Surrogate-model predictions

Formula & Symmetry & System & Method & Remark & Result \\
\hline
wurtzite ZnO & P63mc & Cd substituting for Zn in the first coordination shell of Mg at a site normally held by Zn & ML-HSE06 & shallow levels aren't counted & E(+1/0) − E_VBM 0.3 eV \\
β-Ga2O3 & C2/m & Ti in place of one Ga atom next to an extra, interstitial F atom & ML-predicted HSE06 & shallow levels aren't counted & transition level for 0/-1 relative to the VBM 4.05 eV \\